Surrogate-model predictions for known or invented materials (not simulated directly).

With ML-r²SCAN, we obtain for monoclinic TiCrFeSnO6 (space group P21/c, monoclinic) a rigidity modulus of 80 GPa.
Calculations on cubic Mo6SnSb (space group Pm-3, cubic) with ML-r²SCAN yield a rigidity modulus of 111 GPa.